# Surrogate-model predictions (not first-principles results)

We ran ML-r2SCAN with spin–orbit coupling on Al3Ba3P9Ra4Sr2 (P-1, triclinic) and found that its spin-splitting parameter α of the conduction band is 0.0000 eV Å. When Ag3Al3Cd2O8 (C2, monoclinic) is calculated with ML-r2SCAN with spin–orbit coupling, the spin-splitting parameter α of the conduction band is 0.0622 eV Å. We ran ML-r2SCAN with spin–orbit coupling on GaO2SeY (P21/m, monoclinic) and found that its spin-splitting parameter α of the conduction band is 0.0000 eV Å. When RbScCl4 (C2/m) is calculated with ML-r2SCAN with spin–orbit coupling, the spin-splitting parameter α of the conduction band is 0.0000 eV Å. When Na2Li2SrBi2 (R-3m) is calculated with ML-r2SCAN with spin–orbit coupling, the spin-splitting parameter α of the conduction band is 0.0000 eV Å. When Sr6In6Te8Se3S4 (Imm2) is calculated with ML-r2SCAN with spin–orbit coupling, the spin-splitting parameter α of the conduction band is 0.2246 eV Å. When Br2H6N2O2Pb5 (Pnma, orthorhombic) is calculated with ML-r2SCAN with spin–orbit coupling, the spin-splitting parameter α of the conduction band is 0.0000 eV Å. We ran ML-r2SCAN with spin–orbit coupling on Ba3Mg2S6Sr (C2/m, monoclinic) and found that its spin-splitting parameter α of the conduction band is 0.0000 eV Å.